# Surrogate-model predictions for real and hypothetical materials (not calculations)

When MgZnSn2Ir (Pmmn) is calculated with ML-r²SCAN, the energy of the lowest plasmon mode is 14.7 eV.